ML estimates for possibly hypothetical materials.

ML-r2SCAN+rVV10 with HSE06 band edges predicts that CuAl2(101) [I4/mcm]/SiO2(001) [I-42d] (remark: this method failed a lab check) has a Φ_Bn of 2.9 eV.

ML-r2SCAN+rVV10 with HSE06 band edges predicts that LaMg(111) [Pm-3m]/ScN(100) [Fm-3m] (remark: this method failed a lab check) has a Φ_Bn of -0.1 eV.

ML-r2SCAN+rVV10 with HSE06 band edges gives Al(110) [Fm-3m]/FeP2(101) [Pnnm] (remark: this method failed a lab check) a Φ_Bn of 0.7 eV.

ML-r2SCAN+rVV10 with HSE06 band edges gives Cu(111) [Fm-3m]/Li3Sb(100) [Fm-3m], coincidence cell 3 (remark: this method failed a lab check) a Φ_Bn of 0.7 eV.

ML-r2SCAN+rVV10 with HSE06 band edges predicts that CoSi(111) [P2_13]/GdVO4(110) [I4_1/amd] (remark: this method failed a lab check; 4f levels left out) has a Φ_Bn of 0.5 eV.

ML-r2SCAN+rVV10 with HSE06 band edges gives Ti6O(0001) [P-31c]/Mg3P2(110) [Ia-3], coincidence cell 2 (remark: this method failed a lab check) a Φ_Bn of 0.1 eV.

ML-r2SCAN+rVV10 with HSE06 band edges predicts that P63/mmc C(0001) on Pnnm RuSb2(010) (remark: this method failed a lab check) has a Φ_Bn of 0.0 eV.

ML-r2SCAN+rVV10 with HSE06 band edges gives Ru(0001) [P6_3/mmc]/Ba3In2O6(001) [I4/mmm] (remark: this method failed a lab check) a Φ_Bn of -0.3 eV.

ML-r2SCAN+rVV10 with HSE06 band edges predicts that MoSi2(001) [I4/mmm]/NaCl(100) [Fm-3m] (remark: this method failed a lab check) has a Φ_Bn of 3.3 eV.

ML-r2SCAN+rVV10 with HSE06 band edges gives ErAs(100) [Fm-3m]/Ba2ZnO3(010) [C2/c] (remark: this method failed a lab check; 4f levels left out) a Φ_Bn of 3.0 eV.

ML-r2SCAN+rVV10 with HSE06 band edges predicts that Na(110) [Im-3m]/SrTiO3(100) [Pm-3m] (remark: this method failed a lab check) has a Φ_Bn of 0.1 eV.

ML-r2SCAN+rVV10 with HSE06 band edges gives P63/m Hf3Se4(10-10) on Pm-3m KTaO3(110) (remark: this method failed a lab check) a Φ_Bn of -0.2 eV.

ML-r2SCAN+rVV10 with HSE06 band edges gives C2/m NbSb2(001) on Ia-3 Mg3P2(100) (remark: this method failed a lab check) a Φ_Bn of 0.6 eV.

ML-r2SCAN+rVV10 with HSE06 band edges predicts that NbTe2(10-1) [C2/m]/Y3TaO7(010) [C222_1] (remark: this method failed a lab check) has a Φ_Bn of 1.9 eV.

ML-r2SCAN+rVV10 with HSE06 band edges predicts that MgAu(110) [Pm-3m]/La2O3(01-11) [P-3m1] (remark: this method failed a lab check) has a Φ_Bn of 1.9 eV.

ML-r2SCAN+rVV10 with HSE06 band edges gives Co2Si(101) [Pnma]/ZnS(111)A [F-43m], coincidence cell 3 (remark: this method failed a lab check) a Φ_Bn of 1.7 eV.

ML-r2SCAN+rVV10 with HSE06 band edges predicts that RuO2(100) [P4_2/mnm]/MgGeP2(110) [I-42d] (remark: this method failed a lab check) has a Φ_Bn of 1.3 eV.

ML-r2SCAN+rVV10 with HSE06 band edges predicts that TiN(100) [Fm-3m]/As2Te3(100) [C2/m] (remark: this method failed a lab check) has a Φ_Bn of 0.1 eV.

ML-r2SCAN+rVV10 with HSE06 band edges gives C2/m NbAs2(001) on Fd-3m Y2Ti2O7(110) (remark: this method failed a lab check) a Φ_Bn of 0.6 eV.

ML-r2SCAN+rVV10 with HSE06 band edges predicts that ScB2(10-11) [P6/mmm]/Ag2SiS3(001) [P2_1/c] (remark: this method failed a lab check) has a Φ_Bn of 0.7 eV.

ML-r2SCAN+rVV10 with HSE06 band edges predicts that Cu3Al(021) [Pmmn]/MgTe(11-20) [P6_3mc] (remark: this method failed a lab check) has a Φ_Bn of 1.5 eV.

ML-r2SCAN+rVV10 with HSE06 band edges gives Zr2InN(0001) [P6_3/mmc]/TaON(100) [P2_1/c] (remark: this method failed a lab check) a Φ_Bn of 0.3 eV.

ML-r2SCAN+rVV10 with HSE06 band edges gives FeNi(101) [P4/mmm]/HfS2(0001) [P-3m1] (remark: this method failed a lab check) a Φ_Bn of 0.2 eV.

ML-r2SCAN+rVV10 with HSE06 band edges predicts that P63/mmc Ti(0001) on P3221 SiO2(01-11) (remark: this method failed a lab check) has a Φ_Bn of 2.3 eV.